Estimates from a network trained on simulations for real and hypothetical materials:

[ML-r2SCAN+U and HSE06] SrNi2P2O8 (R-3, #148): reflectance R (hν < Eg) = 0.076
[ML-r2SCAN with HSE06 band edges] SrGeO2S (Cmcm), In on Ge's site, in the growth that favours it most (remark: further charges may be stable): charge-state 0 formation energy (EF at the VB maximum) = 1.87 eV
[ML-DFT-r2SCAN] Al3Mn9Cs2Ge4 (P4/mmm, #123): absorption cross section per unit volume of a small sphere in water from 700 to 1350 nm = 5.97 μm²/μm³
[ML-r2SCAN shifted to the HSE06 gap with spin–orbit coupling] GdOCl (P4/nmm, #129): Abbe value = 46.7
[ML-r2SCAN+rVV10] Ta-terminated TaB2 (0001)–TiAl (101) interface (remark: this method failed a lab check): min(W_sep, 2γ_metal) = 4.14 J/m^2
[ML-DFT-r2SCAN] La3AgSnS7 (P63), at 300 K: τ_median of heat-conducting phonons = 14.8 ps
[ML-r2SCAN+rVV10] N-terminated Ta2N (−12−11)–Zn (0001) interface (remark: this method failed a lab check): contact angle = 0 deg
[ML-DFT-r2SCAN] In3CrMnMg3Sr2 (P31m, #157): absorption cross section per unit volume of a small sphere in water from 700 to 1350 nm = 5.80 μm²/μm³
[ML-r2SCAN+rVV10 shifted to the HSE06 gap] La3InO6 (P-1): n(0) = 1.98
[ML-DFT-r2SCAN] PbCu2Y (Fm-3m, #225): C44 = 42.8 GPa
[ML-DFT-r2SCAN] In4Cr2AlB2N (P-3, #147): reflectivity (550 nm) = 60.3 %
[ML-DFT-r2SCAN] GaMg2CoLa (P4/mmm, #123): density ρ = 4.82 g/cc